Surrogate-model predictions

Cmcm HfTe5(010) on P-6m2 NbN(10-11)
functional: ML-r²SCAN+rVV10
work of separation: 1.69 J/m²

TmTl(100) on Zn2PN3(100)
functional: ML-r²SCAN+rVV10
remark: this method failed a lab check: work of separation
work of separation: 2.49 J/m²

Cu2CdSnTe4(101) on Bi2MgO6(110)
functional: ML-r²SCAN+rVV10
work of separation: 1.73 J/m²

Mo3Ge(100) on SiO2(100) (I-42d)
functional: ML-r²SCAN+rVV10
remark: this method failed a lab check: work of separation
work of separation: 2.25 J/m²

P63/mmc Ru(0001) on Im-3m Mo(110)
functional: ML-r²SCAN+rVV10
work of separation: 5.48 J/m²

Pt(111) on SiS2(100)
functional: ML-r²SCAN+rVV10
remark: this method failed a lab check: work of separation
work of separation: 1.09 J/m²

MoC(11-20) on Nb2AlC(0001)
functional: ML-r²SCAN+rVV10
work of separation: 5.17 J/m²

Cu2SnTe3(010) on PdCu3(100)
functional: ML-r²SCAN+rVV10
work of separation: 1.72 J/m²

CaMg2Bi2(0001) on Si2N2O(110)
functional: ML-r²SCAN+rVV10
work of separation: 1.43 J/m²

Ir(111) on CaO2H2(0001)
functional: ML-r²SCAN+rVV10
remark: this method failed a lab check: work of separation
work of separation: 0.56 J/m²

SrMg2N2(10-11) on cubic C(100)
functional: ML-r²SCAN+rVV10
work of separation: 1.17 J/m²

Y(0001)/Mo-terminated SrMoO3(001) interface
functional: ML-r²SCAN+rVV10
remark: this method has passed no lab check, and failed one on pairs that react
work of separation: 2.85 J/m²

LaMg(100) on CaAg(010)
functional: ML-r²SCAN+rVV10
work of separation: 1.06 J/m²

LaRh2(111) on HfIr3(100)
functional: ML-r²SCAN+rVV10
work of separation: 3.92 J/m²

hexagonal CdSe(10-10) on HfS2(0001)
functional: ML-r²SCAN+rVV10
work of separation: 0.22 J/m²

AgTcO4(001) on tetragonal ZrO2(100)
functional: ML-r²SCAN+rVV10
work of separation: 0.86 J/m²